formula; functional; remark; work of separation with slabs frozen at the interface geometry [J m⁻²]
a-HfO₂–Ir₃Ru interface, with 2 O/nm² at the interface; ML-DFT (r2SCAN); a learned potential made the glass; 1.99
largely disordered Pt3Sr on amorphous ZrO2; ML-DFT (r2SCAN); a learned potential made the glass; 2.67
RuTa on amorphous HfO2; ML-DFT (r2SCAN); a learned potential made the glass; 3.06
Ta3Ti on amorphous HfO2 with 2 O/nm² between them; ML-DFT (r2SCAN); a learned potential made the glass; 3.57
a-Al₂O₃–Fe₃W interface, with 7 O/nm² at the interface; ML-DFT (r2SCAN); a learned potential made the glass; 1.90
a-Al₂O₃–Pt₃Ni interface; ML-DFT (r2SCAN); a learned potential made the glass; 1.38
a-HfSiO₄–PbRu interface; ML-DFT (r2SCAN); a learned potential made the glass; 0.14
a-Al₂O₃–crystalline IrNb interface; ML-DFT (r2SCAN); a learned potential made the glass; 3.34
a-HfO₂–Ti₃Y interface; ML-DFT (r2SCAN); a learned potential made the glass; 3.95
a-SiO₂–Y₃Au interface; ML-DFT (r2SCAN); a learned potential made the glass; 3.18
a-HfO₂–crystalline TaWN₂ interface, with 4.5 O/nm² at the interface; ML-DFT (r2SCAN); a learned potential made the glass; 4.40
a-ZrO₂–largely disordered Pb₃Ru interface; ML-DFT (r2SCAN); a learned potential made the glass; 0.32